All values below are estimates from a machine-learned model of what the named method would give, not calculations or measurements. Some random noise has been added.

For a system consisting of the V_Sb-Sr_Ga complex in zinc blende gallium antimonide, the surrogate HSE06 hybrid DFT binding energy Eb (> 0 is attractive) for neutral pair from neutral constituents is 2.4 eV.
Modelling the Pt$_{Al}$–Si$_{O}$ complex in theta-aluminum oxide with surrogate HSE06 hybrid DFT, one finds that the E$_{bind}$ for neutral defects (positive = bound) is about 4.7 eV.
The binding energy (positive means attraction) for neutral defects obtained with surrogate HSE06 hybrid DFT for C on O's site next to Ni on Cu's site in Cu2O (Pn-3m) is about 2.01 eV.
Surrogate HSE06 hybrid DFT puts the binding energy of the complex (neutral pair from neutral constituents, energy cost of separating the pair) for a V_O-Sc_La pair in hexagonal La2O3 (No. 164) at about 0.7 eV.
